At the ML-DFT-r2SCAN level, the (101) surface of NaTa3N4 (space group Pmma) shows a surface formation energy of 1.8 J/m2.
At the ML-DFT-r2SCAN level, the (001) surface of LaRuP (space group Pnma, No. 62) shows a surface formation energy of 1.1 J/m2.
According to ML-DFT-HSE06, the (10-1) surface of Bi₂CuGe₄O₁₂ (space group P-1, No. 2) (from the bulk band edges) has an E_vac − E_VBM of 7.8 eV.
At the ML-DFT-r2SCAN level, Zn₈Sn₁₅SiO₄₀ (space group Cm, No. 8) (remark: without LO-TO splitting) shows a highest-frequency Γ mode without LO–TO splitting of 766 cm⁻¹.
According to ML-r2SCAN+rVV10, Mo₅Si₃(100) on a Ba₂ZnN₂(001) substrate (remark: this method failed a lab check) has a separation work of 2.0 J/m2.
At the ML-DFT-r2SCAN level, Tc solute in Cu at 800 K shows a free energy change per solute atom on segregation from the bulk to grain boundaries of -0.3 eV.
At the ML-r2SCAN+rVV10 level, Nb₄O₅(201) on an InPS₄(100) substrate (remark: this method failed a lab check) shows a separation work of 1.5 J/m2.
At the ML-r2SCAN+rVV10 with HSE06 band edges level, H at an interstitial site (Hᵢ) in MnMoS₄ (manganese tetrathiomolybdate) (space group Cmm2, No. 35) (remark: further charges may be stable) shows a (+1/0) defect level above the top of the valence band of 0.5 eV.
According to ML-r2SCAN+D4, Au(SeH)Se (space group C2/m, No. 12) has a G of 11 GPa.
According to ML-r2SCAN+U+rVV10 and HSE06, Bi₂CrSe₄ (space group C2/m, No. 12) has an ε∞ of 12.
According to ML-r2SCAN+rVV10, Bi₂Te₃ monolayer on a Tl(10-10) electrode has an unrelaxed W_sep of 0.5 J/m2.
According to ML-r2SCAN+rVV10, TiN(001) on MoN-terminated MoN(11−20) (remark: this method failed a lab check) has an ideal work of separation (W_sep) of 3.0 J/m2.
According to ML-r2SCAN+rVV10, a dilute B dopant in Sb (antimony) (space group R-3m, No. 166) has a heat of solution ΔH_sol from the pure element of 2.3 eV.
At the ML-DFT-r2SCAN level, Ca₂Ag₃Al₄Sn (space group P-4m2, No. 115) shows a plasma frequency ωp of 5.1 eV.
At the ML-r2SCAN+rVV10 level, C₂H₄LiNaO₅ (space group P-1, No. 2) shows an estimated bandgap energy of 5.3 eV.
According to ML-r2SCAN+rVV10 with HSE06 band edges, SnSe₂ monolayer on a Ga(010) electrode (remark: this method failed a lab check) has a φBn of 0.4 eV.